Estimated by a model fitted to DFT

1. P-3m1 NiTe2(0001) on Cccm SrGa2Te4(110): ML-predicted r2SCAN+rVV10 (remark: this method failed a lab check: work of separation) work of separation 0.36 J/m²
2. F-43m TaRuSb(110) covered by Fm-3m Ag(110): ML-predicted r2SCAN+rVV10 (remark: this method failed a lab check: work of separation) work of separation 2.1 J/m²
3. Pm-3n W(100) covered by Im-3m Mo(100): ML-predicted r2SCAN+rVV10 work of separation 5.9 J/m²
4. Pm-3m LaSn3(100) on Fm-3m AgCl(100): ML-predicted r2SCAN+rVV10 (remark: this method failed a lab check: work of separation) work of separation 1.13 J/m²
5. Fm-3m Co$_2$FeAl(111) covered by Pnnm Pd$_2$B(110): ML-predicted r2SCAN+rVV10 work of separation 3.56 J/m²
6. R-3c LaCuO3(01-12) on P42/nmc HfO2(100): ML-predicted r2SCAN+rVV10 (remark: this method failed a lab check: work of separation) work of separation 1.7 J/m²
7. Pnma MoGe2(001) on P6/mmm YbSi2(11-21): ML-predicted r2SCAN+rVV10 work of separation 2.91 J/m²
8. Cmcm DyCl$_3$(010) covered by Pa-3 CuS$_2$(110): ML-predicted r2SCAN+rVV10 (remark: this method failed a lab check: work of separation) work of separation 0.15 J/m²
9. I-42d MgGeP$_2$(001) covered by Pm-3m LaCd(110): ML-predicted r2SCAN+rVV10 (remark: this method failed a lab check: work of separation) work of separation 2.1 J/m²
10. Pm-3m LaZn(100) covered by Pnma Cr$_3$C(001): ML-predicted r2SCAN+rVV10 work of separation 3.71 J/m²
11. Cmcm YGe(001) on Im-3m K(100): ML-predicted r2SCAN+rVV10 work of separation 0.62 J/m²
12. Pnma Ni$_2$Ge(100) covered by Fm-3m Ag(111): ML-predicted r2SCAN+rVV10 work of separation 2.08 J/m²